Estimates, from a fitted model

Each compound, then its ML-estimated work function [electronvolts]
CsErO2 is 2.95
Rh3S8 is 5.16
TlCoAs2 is 4.41
GaFeTe3 is 4.65
Eu0.08V0.92O2 is 5.32
LiLuSe2 (R-3m) is 4.67
Sr4Mo4O15 is 4.63
Co2O is 4.59
Hg0.96TeZn0.04 is 4.92